Throughout this document, values are a machine-learned model's estimates of what the named functional would produce, not calculations or measurements. Some random noise has been added.

The ML-r2SCAN number for the relaxed film-substrate work of separation of the Bi(0001)/MoSi2(101) (molybdenum disilicide structure) interface after the addition of C at 3.7 atoms per nm² (remark: not checked against measurements) is 0.80 J/m².
For the dopant segregation energy for Sn occupying one Si site at an interface site in the Mn5Ge3/SiGe(110) stack (remark: an idealized interface), the ML-r2SCAN value is -0.4 eV.
Property: defect-pair binding energy (all species neutral, positive for attraction); system: the Mg-on-Ga substitution next to an interstitial B atom in β-Ga2O3; ML-HSE06 value: 4.66 eV.
For a vacancy whose nearest neighbours include two Te and one In in Si, ML-HSE06 gives the total complex binding energy (summed formation energies of the neutral constituents minus that of the neutral cluster) as about 7.3 eV.
The binding energy (drop in energy from two distant neutral defects to one neutral pair) that ML-HSE06 assigns to a complex of the Na-on-W substitution and Se occupying one S site at nearest-neighbour separation in monolayer WS2 is -0.07 eV.
In ML-r2SCAN, the segregation energy (final minus initial energy as the dopant leaves the semiconductor interior for the best interface site) associated with interstitial Cu at the interface of Si(110) with an overlayer of Ta5B6 (remark: an idealized interface) is -1.5 eV.
The ML-r2SCAN result for the solute segregation energy (energy with the dopant at its preferred interface site less that with it in the semiconductor) of the S interstitial at an interface site in the Ir2Si/Ge(110) stack (remark: an idealized interface) is -3.61 eV.
For a single B interstitial directly beside substitutional Ga on the Sn site in litharge-type SnO, ML-HSE06 gives the pair dissociation energy (energy needed to split the neutral pair into isolated neutral defects) as about 2.0 eV.
In this work, the neutral-state binding energy for the nearest-neighbour pair of interstitial Zn and the Sb-on-C substitution in 4H-SiC at the ML-HSE06 level is 0.23 eV.
System: the Ga-on-Si substitution adjacent to one vanadium atom in an interstitial position in α-quartz SiO2 (remark: all defects neutral); functional: ML-HSE06; pairwise binding energy: 6.77 eV.
If ML-HSE06 is used for SiGe (F-43m) with the O-on-Ge substitution sitting right next to O at an interstitial site, the resulting neutral-pair binding energy is 2.4 eV.
Here the interface segregation energy (lowest-energy interface site minus semiconductor bulk site) for one Na atom in an interstitial position at the junction of W and Ge(111) (remark: an idealized interface) is given by ML-r2SCAN as -0.9 eV.
